## crystalline Hf₃Nb deposited on a-HfSiO₄, with 4.5 interfacial O atoms per nm²
ML-r²SCAN results
remark: a learned potential made the glass; this method failed a lab check
Φ_m,eff: 3.93 eV